A fitted model's guesses for real and hypothetical materials (not calculations)

Calculations on PbSr(SO4)2 (No. 12) with ML-r2SCAN yield a conduction-band effective mass of 1.25 m_e.
With ML-r2SCAN, we obtain for Rb3ReO5 (No. 4) a conduction-band effective mass of 7.8 m_e.
With ML-r2SCAN+rVV10, we obtain for Ga6Se5S2 (No. 7) a conduction-band effective mass of 0.34 m_e.
With ML-r2SCAN+rVV10, we obtain for K2Sr3Ti4O11F2 (I4/mmm) a conduction-band effective mass of 0.64 m_e.
With ML-r2SCAN+rVV10, we obtain for H3RhO3 (Cmcm) a conduction-band effective mass of 1.12 m_e.
With ML-r2SCAN+rVV10, we obtain for SrGa4Te8Se2 (No. 31) a conduction-band effective mass of 0.45 m_e.
Calculations on CsLuO2 (P63/mmc) with ML-r2SCAN yield a conduction-band effective mass of 0.50 m_e.
Calculations on Ca2GaAgTe3S (No. 121) with ML-r2SCAN+rVV10 yield a conduction-band effective mass of 0.38 m_e.
With ML-r2SCAN, without spin-orbit coupling, over all directions, we obtain for Ca8Zn4As3P5 (No. 134) a conduction-band effective mass of 0.38 m_e.
With ML-r2SCAN+U, we obtain for Ba3CeCr2O9 (No. 1) a conduction-band effective mass of 31 m_e.
Calculations on Au3InHfSe4 (No. 215) with ML-r2SCAN+rVV10 yield a conduction-band effective mass of 0.263 m_e.
Calculations on Rb2InSbS4 (P2/m) with ML-r2SCAN+rVV10 yield a conduction-band effective mass of 0.37 m_e.
With ML-r2SCAN+rVV10, we obtain for C49H26 (No. 1) a conduction-band effective mass of 4.7 m_e.
Calculations on Cu2HgGeTeS3 (No. 8) with ML-r2SCAN yield a conduction-band effective mass of 0.102 m_e.
With ML-r2SCAN+U, we obtain for Cu4MoW3F20 (No. 2) a conduction-band effective mass of 10.1 m_e.
With ML-r2SCAN+rVV10, we obtain for K2ZrBr5Cl (I4mm) a conduction-band effective mass of 1.56 m_e.
With ML-r2SCAN, we obtain for K5InW4O16 (No. 15) a conduction-band effective mass of 7.9 m_e.
Calculations on Na2SiOS2 (No. 36) with ML-r2SCAN yield a conduction-band effective mass of 0.41 m_e.
Calculations on K2NaTlCl6 (No. 14) with ML-r2SCAN+rVV10 yield a conduction-band effective mass of 1.09 m_e.
Calculations on SrNd2Mn4S8 (No. 5) with ML-r2SCAN yield a conduction-band effective mass of 1.31 m_e.
Calculations on Rb3IrF7 (Cmce) with ML-r2SCAN yield a conduction-band effective mass of 28 m_e.
With ML-r2SCAN+rVV10, we obtain for K2CrSe2 (No. 72) a conduction-band effective mass of 4.8 m_e.
With ML-r2SCAN, we obtain for NaPaTiO5 (No. 15) a conduction-band effective mass of 17.8 m_e.
With ML-r2SCAN+rVV10, we obtain for BaOsCl6 (No. 166) a conduction-band effective mass of 10.4 m_e.